Machine-learning estimates, not calculations

zinc-blende ZnSe, P on Se moving with a neighbouring V_Se with charge -1 by surrogate HSE06 => hopping barrier for long-range diffusion 2.4 eV
Al2O3 (space group C2/m), interstitial silver diffusion, θ-phase, charge +2 by ML-r2SCAN => kinetic barrier to long-range diffusion 0.46 eV
SiC (space group P63mc), Sn_Si-V_Si pair in the +1 charge state, 4H by ML-r2SCAN => activation energy for migration 6.4 eV
CaF2, Zr interstitial in the +2 charge state, fluorite-type by ML-predicted r2SCAN => migration barrier 2.24 eV